Surrogate-model predictions

| Formula | Method | Remark | Work of separation [J/m²] |
|---|---|---|---|
| rock-salt terbium arsenide (100)/orthorhombic palladium monosilicide (101) interface | surrogate r2SCAN+rVV10 | - | 1.5 |
| hexagonal chromium aluminum carbide (0001)/monoclinic ditellurium pentoxide (10-1) interface | surrogate r2SCAN+rVV10 | this method failed a lab check: work of separation | 3.61 |
| B2 VTc(110)/tetragonal dicobalt boride (110) interface | surrogate r2SCAN+rVV10 | - | 5.31 |
| orthorhombic SrSn(001)/orthorhombic SrCaSi(001) interface | surrogate r2SCAN+rVV10 | this method failed a lab check: work of separation | 0.92 |
| film of palladium(111) on thorium dioxide (111) | surrogate r2SCAN+rVV10 | this method failed a lab check: a work of adhesion's change between two substrates | 1.31 |
| cubic vanadium nitride (100)/1T-PdTe2(0001) interface | surrogate r2SCAN+rVV10 | - | 0.97 |
| fcc aluminum(100)/fcc silver(111) interface | surrogate r2SCAN+rVV10 | - | 2.08 |
| film of cobalt(0001) on α-silicon nitride-structured silicon nitride (10−10) | surrogate r2SCAN+rVV10 | this method failed its lab check | 2.48 |
| tetragonal titanium diantimonide (101)/cubic Co2MnSi(110) interface | surrogate r2SCAN+rVV10 | - | 2.51 |
| tetragonal Hf2Ge(112)/monoclinic hafnium triselenide (001) interface | surrogate r2SCAN+rVV10 | this method failed a lab check: work of separation | 1.84 |
| α-Ti3SiC2(10-12)/tetragonal gold(I) iodide (001) interface | surrogate r2SCAN+rVV10 | this method failed a lab check: work of separation | 0.73 |
| F-43m GaP(111)A on R-3m Sb2Te3(0001) | surrogate r2SCAN+rVV10 | - | 0.44 |